Machine-learning estimates, not calculations

{"compound": "orthorhombic NiSi(011)/monoclinic BiVO₄(111̄) interface", "method": "estimated r2SCAN+rVV10", "remark": "this method failed a lab check: work of separation", "interfacial work of separation [J m-2]": 1.56}
{"compound": "Fe(110)–ruthenium diboride-type OsB₂(110) interface", "method": "estimated r2SCAN+rVV10", "remark": "this method has passed no lab check, and failed one on pairs that react", "interfacial work of separation [J m-2]": 4.54}
{"compound": "Ce(111)–C(001) (diamond type) interface", "method": "estimated r2SCAN+rVV10", "remark": "this method failed its lab check", "interfacial work of separation [J m-2]": 3.73}
{"compound": "hexagonal GaN(0001)A/cubic Si(111) interface", "method": "estimated r2SCAN+rVV10", "interfacial work of separation [J m-2]": 3.09}
{"compound": "rhombohedral KErTe₂(101̄1)/cubic ZnCr₂O₄(110) interface", "method": "estimated r2SCAN+rVV10", "interfacial work of separation [J m-2]": 1.04}
{"compound": "P31c Ge3N4(10-10) on Fm-3m SrF2(110)", "method": "estimated r2SCAN+rVV10", "interfacial work of separation [J m-2]": 1.24}
{"compound": "cubic LaRu₂(111)/hexagonal Ti₂GaN(0001) interface", "method": "estimated r2SCAN+rVV10", "interfacial work of separation [J m-2]": 3.06}
{"compound": "Imm2 Cu2GeTe3(101) on Cmcm HfSi2(010)", "method": "estimated r2SCAN+rVV10", "interfacial work of separation [J m-2]": 2.2}
{"compound": "tetragonal Nb₅Te₄(100)/orthorhombic Fe₃Al₂Si₄(010) interface", "method": "estimated r2SCAN+rVV10", "interfacial work of separation [J m-2]": 2.21}
{"compound": "orthorhombic Y₃Ge₄(001)/orthorhombic Ag₃Sn(100) interface", "method": "estimated r2SCAN+rVV10", "interfacial work of separation [J m-2]": 1.52}
{"compound": "cubic HgPo(100)/hexagonal AuSn(101̄1) interface", "method": "estimated r2SCAN+rVV10", "interfacial work of separation [J m-2]": 1.13}
{"compound": "cubic FeNi₃(111)/trigonal SrMg₂Sb₂(101̄1) interface", "method": "estimated r2SCAN+rVV10", "remark": "this method failed a lab check: work of separation", "interfacial work of separation [J m-2]": 1.67}
{"compound": "tetragonal CoPt(101)/hexagonal Nb₂GaC(0001) interface", "method": "estimated r2SCAN+rVV10", "interfacial work of separation [J m-2]": 5.2}
{"compound": "tetragonal TaP(101)/hexagonal Ti(101̄1) interface", "method": "estimated r2SCAN+rVV10", "interfacial work of separation [J m-2]": 4.87}
{"compound": "hexagonal CoSn(101̄0)/rhombohedral SnSb₂Te₄(0001) interface", "method": "estimated r2SCAN+rVV10", "remark": "this method failed a lab check: work of separation", "interfacial work of separation [J m-2]": 1}
{"compound": "La(001)–pseudobrookite-type Ta₃N₅(110) interface", "method": "estimated r2SCAN+rVV10", "remark": "this method failed its lab check", "interfacial work of separation [J m-2]": 2.14}
{"compound": "orthorhombic FeAl₆(001)/rhombohedral Ca₂PI(0001) interface", "method": "estimated r2SCAN+rVV10", "remark": "this method failed a lab check: work of separation", "interfacial work of separation [J m-2]": 0.27}
{"compound": "hexagonal Ta₂AlC(0001)/hexagonal GaN(0001)B interface", "method": "estimated r2SCAN+rVV10", "remark": "this method failed a lab check: work of separation", "interfacial work of separation [J m-2]": 4.27}
{"compound": "Im-3m Ta(100) on P4/nmm ZrS(001)", "method": "estimated r2SCAN+rVV10", "interfacial work of separation [J m-2]": 2.49}
{"compound": "cubic Rh(110)/orthorhombic Ru₄Si₃(001) interface", "method": "estimated r2SCAN+rVV10", "interfacial work of separation [J m-2]": 4.43}
{"compound": "cubic Ca(111)/tetragonal HfSiO₄(100) interface", "method": "estimated r2SCAN+rVV10", "remark": "this method failed a lab check: work of separation", "interfacial work of separation [J m-2]": 1.41}
{"compound": "hexagonal ZrB₂(0001)/orthorhombic AgCuS(010) interface", "method": "estimated r2SCAN+rVV10", "remark": "this method failed a lab check: work of separation", "interfacial work of separation [J m-2]": 3.22}
{"compound": "Pnma SrCaGe(100) on Fmmm Cs2P3(001)", "method": "estimated r2SCAN+rVV10", "interfacial work of separation [J m-2]": 0.5}
{"compound": "tetragonal In(101)/trigonal ZrTe₂(0001) interface", "method": "estimated r2SCAN+rVV10", "interfacial work of separation [J m-2]": 0.51}